Machine-learning estimates for possibly hypothetical materials (not first-principles results).

ML-r²SCAN+rVV10 run on TiO2(110) [P42/mnm]/tetragonal CdSnP2(100) (remark: this method failed a lab check) finished: W_sep = 0.52 J/m^2